# A fitted model's guesses for materials that may not exist

* orthorhombic AgPO3 (Pbcn, no. 60): ML-DFT (r2SCAN) (remark: without LO-TO splitting) top optical phonon 1259 cm⁻¹
* triclinic PrTi7Mg8C16 (P-1, no. 2): ML-DFT (r2SCAN) bulk modulus 138 GPa